compound  theory  specific interfacial energy [J/m^2]
Mo3Si on top of SiGe(001)  ML-r2SCAN  1.5
Sc3In on top of ZnTe(110)  ML-r2SCAN  -0.7
Pd3Sn on top of AlN(0001)  ML-r2SCAN  2.1
ScAu on top of AlGaN2(0001)  ML-r2SCAN  0.0
WIr3 on 3C-SiC(110)  ML-r2SCAN  2.2
Hf5Si3 on top of BeTe(001)  ML-r2SCAN  0.8
TaB2 on CdS(10-10)  ML-r2SCAN  0.7
PtPb4 on top of ZnTe(110)  ML-r2SCAN  0.5
TiCr2 on GaN(10-10)  ML-r2SCAN  0.7
PtPb4 on top of Ge(110)  ML-r2SCAN  0.6
YGa6 on InGaAs2(001)  ML-r2SCAN  0.0
Ta2Ni on CdSe(0001)  ML-r2SCAN  0.6
ZrRuSi on 4H-SiC(0001)  ML-r2SCAN  1.8
Fe3Si on top of α-Ga2O3(0001)  ML-r2SCAN  1.7
V on BeTe(001)  ML-r2SCAN  1.0
ZrNi on top of AlN(0001)  ML-r2SCAN  1.8
NbRh on β-Ga2O3(-201)  ML-r2SCAN  -0.2
Y3Si5 on top of c-BN(110)  ML-r2SCAN  2.8
V3Ge on top of AlSb(110)  ML-r2SCAN  1.1
NbH2 on top of 3C-SiC(110)  ML-r2SCAN  1.9
V3Ir on top of β-Ga2O3(100)  ML-r2SCAN  0.3
LaPt5 on top of AlSb(110)  ML-r2SCAN  -0.3
Hf3Ge2 on top of diamond(111)  ML-r2SCAN  3.1
Nb3Sn on top of BeTe(001)  ML-r2SCAN  0.9